ML-r2SCAN+rVV10 predicts that a-Ti0.37Ta0.36Ge0.27O2.18 (remark: a learned potential made the glass) has a formation energy of -2.8 eV per atom.
ML-r2SCAN+rVV10 gives amorphous N78B13La9 oxynitride with 43% N (remark: a learned potential made the glass) a modulus of elasticity of 43 GPa.